Rough figures, taken from calculations and perturbed at random

We ran approximate HSE06 on the N-vacancy pair (N_O–V_Zn) in wurtzite ZnO [P6_3mc] (remark: N_O–v_Zn can rearrange into a lower defect) and found that its transition level ε(−2/+1) measured down from the CBM is 0.53 eV.